Machine-learning estimates, not calculations

| Crystal | Theory | Ideal work of separation [J/m2] |
|---|---|---|
| I4/mcm Fe2B(101) on Fm-3m Au(100) | ML-r²SCAN+rVV10 | 2.9 |
| MnSb(101̄0)/V₃B₄(110) interface | ML-r²SCAN+rVV10 | 2.6 |